Surrogate-model predictions

crystal & functional & ideal work of separation (W_sep) [J m⁻²] \\
\hline
cementite-type Cr3C(011) on top of fcc Rh(110) & ML-r2SCAN+rVV10 & 5.45 \\
Fm-3m Co2MnGa(110) on R-3m PtCoO2(01-12) & ML-r2SCAN+rVV10 & 2.89 \\